Q: What does ML-r²SCAN+rVV10 give for Ag3Ir2S3 (space group P2_1/m)?
A: The shear modulus μ is 31.3 GPa.

Task: estimate the ML-DFT-r2SCAN result for the Ag–Mg exchange defect in AgMg2SeO6 (space group C2/c) (charge: 0).
Answer: energy required to interchange two atoms on nearby lattice sites 0.81 eV

Task: estimate the ML-r²SCAN with HSE06 band edges result for an yttrium-on-barium substitution in Ba2LaBiO6 (space group C2/m) (in the growth limit that most favours this defect) (remark: further charges may be stable).
Answer: defect formation energy with EF halfway between the VBM and CBM 1.18 eV

Task: estimate the ML-r²SCAN+rVV10 with HSE06 band edges result for a C2/m In2Si2O7(010)/I4/mmm Sr2TiO4(001) junction.
Answer: valence band discontinuity ΔEv (positive if higher in In2Si2O7) -1.04 eV

Q: What does ML-DFT-r2SCAN give for a neutral indium monovacancy in NRhIn (space group P-62m) (indium chemical potential at its upper limit)?
A: The formation energy is 1.02 eV.

Q: What does ML-DFT-PBEsol give for DyRuPb (space group P63mc)?
A: The bulk modulus B0 is 106 GPa.

Q: What does ML-DFT-r2SCAN give for YSc2Al2 (space group I4/mmm)?
A: The estimated energy band gap is 0.00 eV.

Q: What does ML-r²SCAN with HSE06's shift give for a-BaZrSiOx (Ba:Zr:Si = 66:24:10) (remark: a learned potential made the glass; this method failed a lab check)?
A: The estimated Tauc gap is 4.69 eV.

Q: What does ML-DFT-r2SCAN give for CoTiAs2O6 (space group C2/c)?
A: The hole effective mass is 7.1 mₑ.

Q: What does ML-DFT-r2SCAN give for TbIrGe (space group Pnma)?
A: The shear modulus μ is 67 GPa.

Task: estimate the ML-DFT-r2SCAN result for the (001) BiSbP4 surface (space group P2/m).
Answer: surface energy γ 0.13 J/m^2

Task: estimate the ML-DFT-HSE06 result for TeSO4 (space group C2/c).
Answer: estimated energy band gap 3.87 eV

Q: What does ML-r²SCAN with HSE06 band edges give for Si(111) covered by TaAl3, with Ca segregated at the interface (remark: this method failed a lab check)?
A: The n-type SBH is 0.39 eV.

Q: What does ML-DFT-r2SCAN give for Ir4Ge3 (space group C2/m)?
A: The formation energy is -0.15 eV per atom.

Q: What does ML-r²SCAN+rVV10 with HSE06 band edges give for a F-43m Li2AgSb(100)/Fm-3m CaF2(110) junction?
A: The valence band discontinuity ΔEv (positive if higher in Li2AgSb) is 7.04 eV.

Task: estimate the ML model of a learned potential result for a-GeAlOx (Ge:Al = 67:33).
Answer: mass density 3.21 g/cc

Q: What does ML-DFT-r2SCAN give for CaZn (space group P4/mmm)?
A: The mean linear CTE at 300 K is 20.6 ppm/°C.

Q: What does ML-r²SCAN+rVV10 give for C30H28B2N2O4 (space group P-1)?
A: The bulk modulus B0 is 12.7 GPa.

Task: estimate the ML-r²SCANh result for KC2O2N5 (space group P-1).
Answer: electronic dielectric constant 2.53

Q: What does ML-DFT-r2SCAN give for a neutral silver monovacancy in Cs12LiAg5LaV5Te24 (space group F222) (silver chemical potential at its upper limit)?
A: The formation energy is 1.10 eV.

Q: What does ML-r²SCAN+rVV10 with HSE06 band edges give for SnS monolayer supported on RuO2(110) (remark: this method failed a lab check)?
A: The n-type SBH is 1.25 eV.

Q: What does ML-DFT-r2SCAN give for NdNbMoO6F2 (space group P63/mmc)?
A: The effective mass of electrons is 2.21 mₑ.

Task: estimate the ML-DFT-r2SCAN result for In6Y6ReAu11Sn12 (space group Amm2).
Answer: estimated energy band gap 0.00 eV

Q: What does ML-DFT-HSE06 give for amorphous As20Ge15Te65 (remark: a learned potential made the glass)?
A: The estimated electronic gap not counting tail states is 1.32 eV.